Estimated by a model fitted to DFT

{"compound": "α-quartz silicon(IV) oxide", "space_group": "No. 154", "system": "pair made of a F-for-O substitution and the Be interstitial", "method": "ML-estimated HSE06 hybrid DFT", "binding energy for Fermi level at the conduction band minimum (energy released on pairing) [eV]": 0.7}
{"compound": "ferroelectric orthorhombic hafnium(IV) oxide", "system": "pair made of a C-for-Hf substitution and a Fe-for-Hf substitution", "method": "ML-HSE06 hybrid DFT", "binding energy for Fermi level at the host's own trapped hole's level (energy released on pairing) [eV]": 0.09}